Estimates for ideal, clean interfaces

Formula & Method & Separation work [J m-2] \\
\hline
Pm-3m BaMoO3(111) on R3m NiS(11-20) & estimated r2SCAN+rVV10 & 2.6 \\